- PrTa6Se8 (space group R-3): ML-r2SCAN interband ε2 (1.25 eV) 5.52